Estimates, from a fitted model

# ML-estimated band gap [eV]; ML-estimated θ_D [K]; ML-estimated high-frequency permittivity; ML-estimated highest optical phonon frequency [cm^-1]; ML-estimated formation enthalpy [eV atom⁻¹]
Cs0.04Rb0.96SbS2 | 2.2 157 5.3 334 -0.80
K3Sb0.95Ir0.05 | 1.0 171 6.3 145 -0.47
KSm3Ge2Se13 | 1.7 203 7.2 284 -1.10
SrAl12O19 | 7.6 856 3.08 891 -3.48
K2Zn3Te4 | 2.5 169 6.0 204 -0.81
Tl2SnAs2S5.52Te0.48 | 1.6 175 8.1 363 -0.34
Cs0.15Rb1.85CuBr2Cl2 | 1.8 141 3.29 312 -1.56
Ca2CoAg2(SeO)2 | 1.6 236 6.7 473 -1.51
Cs0.8F3PbRb0.2 | 4.5 179 2.78 361 -2.59
BiOBr0.05I0.95 [P4/nmm] | 1.7 146 7.4 460 -0.99
Mn0.99Co0.01Cl2 | 5.3 226 3.22 286 -1.58
Sn0.9Hg0.1S | 1.2 202 12.1 287 -0.46
AgSc(SeO3)2 | 4.1 282 3.63 866 -1.59
La2Mn2S2O3 | 1.7 311 5.8 506 -2.60
CuGa0.07In0.93Te2 | 1.0 197 9.8 189 -0.33
LaMn7Ta3SO15 | 2.9 407 4.67 777 -2.58